Estimated by a model fitted to DFT

When Fm-3m Co2FeAl(110) on Fm-3m LaBi(100) is calculated with ML-estimated r2SCAN+rVV10, the work of separation is 1.85 J/m2. We ran ML-estimated r2SCAN+rVV10 on Pm-3m NbIr3(100)/Pm-3n Nb3Au(100) and found that its work of separation is 5.16 J/m2. When Im-3m Ta(100)/Fm-3m LaSb(100) is calculated with ML-estimated r2SCAN+rVV10, the work of separation is 2.49 J/m2. We ran ML-estimated r2SCAN+rVV10 on P4/mbm YB4(001) on I-42m Cu2ZnSiTe4(110) (remark: this method failed a lab check: work of separation) and found that its work of separation is 1.91 J/m2. We ran ML-estimated r2SCAN+rVV10 on Pm-3m TaIr3(110)/F-43m GaAs(110) (remark: this method failed a lab check: work of separation) and found that its work of separation is 3.32 J/m2. When Im-3m Ta(110) on P63/mmc YSF(0001) is calculated with ML-estimated r2SCAN+rVV10 (remark: this method failed a lab check: work of separation), the work of separation is 1.07 J/m2. When Pm-3m YPt3(110)/P-3m1 PtSe2(0001) is calculated with ML-estimated r2SCAN+rVV10, the work of separation is 1.8 J/m2. When Pmn2_1 WTe2(001)/P4_2/mnm MoO2(100) is calculated with ML-estimated r2SCAN+rVV10, the work of separation is 0.33 J/m2. When P6_3/mmc Co(10-11)/Pnnm CrB4(001) is calculated with ML-estimated r2SCAN+rVV10, the work of separation is 4.67 J/m2. We ran ML-estimated r2SCAN+rVV10 on P2_1 Te2O5(100)/R-3 CaSnO3(0001) and found that its work of separation is 0.89 J/m2. When R-3c Ni3C(11-23)/P6/mmm NbAu2(10-10) is calculated with ML-estimated r2SCAN+rVV10, the work of separation is 4.58 J/m2. When P4mm BaTiO3(210)/I4/mmm Bi2O2Te(103) is calculated with ML-estimated r2SCAN+rVV10, the work of separation is 1.19 J/m2. When I4/mmm BaO2(001)/Pnnm InS(100) is calculated with ML-estimated r2SCAN+rVV10, the work of separation is 0.36 J/m2. When Fm-3m Ag(110) on Pm-3n W(111) is calculated with ML-estimated r2SCAN+rVV10, the work of separation is 3.29 J/m2. We ran ML-estimated r2SCAN+rVV10 on Fm-3m Cu(111)/P6_3/mmc SrCuAs(0001) (remark: this method failed a lab check: work of separation) and found that its work of separation is 1.15 J/m2. When P6_3/mmc Tm(10-10)/P4/nmm ZrS(001) is calculated with ML-estimated r2SCAN+rVV10, the work of separation is 1.86 J/m2. We ran ML-estimated r2SCAN+rVV10 on Pm-3n W(110)/Cmcm InI(010) (remark: this method failed a lab check: work of separation) and found that its work of separation is 1.95 J/m2. We ran ML-estimated r2SCAN+rVV10 on C2/m TaSb2(20-1)/P2_1/m HfSe3(001) (remark: this method failed a lab check: work of separation) and found that its work of separation is 0.37 J/m2. When Pm-3m TiTc(100) on I-42d CuAlTe2(103) is calculated with ML-estimated r2SCAN+rVV10 (remark: this method failed a lab check: work of separation), the work of separation is 2.91 J/m2. When Fm-3m ThP(100)/F-43m AlP(100) is calculated with ML-estimated r2SCAN+rVV10 (remark: this method failed a lab check: work of separation), the work of separation is 1.36 J/m2. We ran ML-estimated r2SCAN+rVV10 on P6_3/mmc Tl(0001)/P4/mmm TiAl(001) and found that its work of separation is 2.32 J/m2. We ran ML-estimated r2SCAN+rVV10 on Pm-3m LaZn(111)/Fd-3m LaMg2(111) and found that its work of separation is 1.78 J/m2. When Fm-3m ThGe(100)/Pnma ThS2(001) is calculated with ML-estimated r2SCAN+rVV10 (remark: this method failed a lab check: work of separation), the work of separation is 1.18 J/m2. When Pnma NiSi(011) on Pm-3m HoTl(100) is calculated with ML-estimated r2SCAN+rVV10, the work of separation is 3.46 J/m2. When R-3m CaCN2(01-12)/Fm-3m MgSe(100) is calculated with ML-estimated r2SCAN+rVV10, the work of separation is 0.54 J/m2. We ran ML-estimated r2SCAN+rVV10 on R-3m RbLuSe2(0001) on Fm-3m Cs2ZrCl6(110) and found that its work of separation is 0.22 J/m2. When P4/mbm YB4(100)/R-3m Bi(01-15) is calculated with ML-estimated r2SCAN+rVV10, the work of separation is 1.47 J/m2. We ran ML-estimated r2SCAN+rVV10 on Fm-3m HfC(100)/C2/c GdNbO4(010) (remark: this method failed a lab check: work of separation) and found that its work of separation is 1.26 J/m2. When Pm-3m ScRh3(111)/P6_3/mmc Cr2AlC(0001) is calculated with ML-estimated r2SCAN+rVV10, the work of separation is 5.46 J/m2. We ran ML-estimated r2SCAN+rVV10 on R-3m Bi(0001)/P-3m1 CaMg2Bi2(0001) (remark: this method failed a lab check: work of separation) and found that its work of separation is 0.62 J/m2. When P4_2/mnm IrO2(110)/R-3m Ti5Al2C3(0001) is calculated with ML-estimated r2SCAN+rVV10, the work of separation is 5.84 J/m2. When Pm-3n V3Ge(111)/Fm-3m CoSi2(111) is calculated with ML-estimated r2SCAN+rVV10, the work of separation is 4.92 J/m2.